Estimated by a model fitted to DFT

1. SiC, Mn on C moving with a neighbouring V_C [+1], 3C: surrogate HSE06 energy barrier for diffusion (excluding formation) 5.89 eV